This document contains no calculations or measurements, only machine-learned estimates of what each named method would give. Some random noise has been added.

Within estimated HSE06, the complex binding energy (sum of the two neutral formation energies minus that of the neutral pair) for an interstitial Co atom and Ag on the In sublattice in adjacent positions in the In2O3 lattice comes to 3.16 eV.
The predicted binding energy for the Na-on-Ge substitution adjacent to an interstitial Cl atom in rutile GeO2 (remark: all defects neutral), using estimated HSE06, is 3.48 eV.
The estimated HSE06 functional places the complex binding energy (sum of the two neutral formation energies minus that of the neutral pair) for substitutional Mg on the Hf site immediately neighbouring S at an interstitial site in HfO2 (P21/c) at 3.0 eV.
The predicted pair stabilization energy (energy saved by combining two neutral defects into a neutral complex) for an empty C lattice site in 4H-SiC after capturing Zr at an interstitial site, using estimated HSE06, is 4.6 eV.
If estimated HSE06 is used for one Cl atom in place of a host S atom directly beside Bi substituting for Mo in bulk 2H-MoS2, the resulting pair stabilization energy (energy saved by combining two neutral defects into a neutral complex) is about 2.0 eV.
As for a pair of adjacent defects in diamond comprising the Li_C substitutional defect and Cu at an interstitial site, the defect binding energy (pair and separate parts all uncharged, positive means bound) with estimated HSE06 comes out at 10.8 eV.
With exchange and correlation described by estimated HSE06, the neutral-state binding energy for the vanadium interstitial adjacent to interstitial Sc in La2O3 is 1.0 eV.
Note that the estimated HSE06 pair binding energy (energy of the isolated neutral defects minus that of the neutral pair) for H substituting for S in the first coordination shell of the W monovacancy in bulk 2H-WS2 is 1.4 eV.
If you need the binding energy for the first-neighbour pair formed by one B atom in an interstitial position and Be at a site normally held by Ga in GaN (remark: all defects neutral), estimated HSE06 gives 4.2 eV.
Turning to the 1NN complex of Be at a site normally held by Ga with a single N atom replacing O in InGaZnO4 (P2/m), the estimated HSE06 neutral binding energy (referenced to the two isolated neutral defects, positive if pairing is favoured) amounts to about 0.2 eV.
If you need the defect-defect binding energy for the Ta_i defect next to Cl on the O sublattice in litharge-type SnO (remark: all defects neutral), estimated HSE06 gives -0.1 eV.
The estimated HSE06 prediction for the pair dissociation energy (energy needed to split the neutral pair into isolated neutral defects) of interstitial B next to O at a site normally held by P in zinc-blende GaP is 3.1 eV.
Modelling the 1NN complex of a single P atom replacing S with one Hf atom in an interstitial position in bulk 2H-WS2 with estimated HSE06, one finds that the neutral complex binding energy is about 2.6 eV.
The estimated HSE06 functional places the defect binding energy (pair and separate parts all uncharged, positive means bound) for the nearest-neighbour configuration of one Ti atom in place of a host Mo atom and one Sb atom in place of a host Se atom in monolayer MoSe2 at about 0.5 eV.
The estimated HSE06 binding energy (separated minus paired, all defects neutral) for a single Te vacancy in monolayer MoTe2 after capturing a single N adatom is 3.1 eV.
